Machine-learning estimates for materials that may not exist.

Compound	Space group	Theory	Surface energy [J/m2]
MnO<sub>4</sub>Si (110) surface	Cmmm	ML-r²SCAN+U	1.40